According to ML-r2SCAN meta-GGA, Sc7Ru2Se2 (Imm2) has a lowest-energy plasmon of 14.9 eV.